A fitted model's guesses for materials that may not exist:

RbNa7Fe2O6 (C2/m, no. 12) by ML-hybrid DFT (HSE06) → sub-gap reflectivity R 0.07
Tb3Tl5 (Cmcm, no. 63) by ML-DFT (r2SCAN) → interband part of Im ε(ω) at a photon energy of 1 eV 44